Output of a DFT surrogate for real and hypothetical materials (not simulated directly)

Calculations on RuCa2Na3O6 (C2/m, #12) with ML-r²SCAN yield a predicted electronic band gap of 1.71 eV.
With ML-r²SCAN, we obtain for ZnLiBS3 (Pmm2, #25) a predicted electronic band gap of 2.11 eV.
Calculations on Zn3PdMg2 (Pmn2_1, #31) with ML-r²SCAN yield a predicted electronic band gap of 0.00 eV.
Calculations on NaCu2IrCl8 (P2/m) with ML-r²SCAN+rVV10 yield a predicted electronic band gap of 0.00 eV.
Calculations on BiSrS2F (P4/nmm, #129) with ML-r²SCAN yield a predicted electronic band gap of 1.03 eV.
Calculations on Al3Si10Sn2Sb5 (Pna2_1, #33) with ML-r²SCAN+rVV10 yield a predicted electronic band gap of 0.49 eV.
With ML-r²SCAN+rVV10, we obtain for TlBr3 (Pnma) a predicted electronic band gap of 1.35 eV.
With ML-r²SCAN, we obtain for Zn5Cu6Ba (I-42d, #122) a predicted electronic band gap of 0.00 eV.